Within ML-r²SCAN+rVV10, monolayer GaTe on Ir(111) is found to have a Wad (unrelaxed) of 1.23 J m-2.